crystal, functional, remark, Ec − EF at the interface [eV]
P42/mnm IrO2(101) on P42/mnm MgF2(101), ML-r2SCAN+rVV10 with HSE06 band edges, this method failed a lab check, 4.16
monoclinic Ni₃Sn₄ (100) contact to cubic CoCr₂O₄ (110), ML-r2SCAN+rVV10 with HSE06 band edges, this method failed a lab check, 1.91
"NaCl-type NdSb (100) contact to tetragonal LaCuOSe (101), fit 2", ML-r2SCAN+rVV10 with HSE06 band edges, this method failed a lab check; 4f levels left out, 1.48
cubic YbHg (110) contact to hexagonal InN (0001)A, ML-r2SCAN+rVV10 with HSE06 band edges, this method failed a lab check, -0.56
face-centered cubic Ag (111) contact to tetragonal Ag₂BaGeS₄ (001), ML-r2SCAN+rVV10 with HSE06 band edges, this method failed a lab check, 0.64
P63/mmc Ta2AlC(0001) on Pnma YAlO3(001), ML-r2SCAN+rVV10 with HSE06 band edges, this method failed a lab check, 2.81
face-centered cubic Ag (100) contact to cubic InSb (110), ML-r2SCAN+rVV10 with HSE06 band edges, this method failed a lab check, -0.13
rhombohedral PdCoO₂ (011̄2) contact to orthorhombic Ba₅Sb₄ (100), ML-r2SCAN+rVV10 with HSE06 band edges, this method failed a lab check, 0.42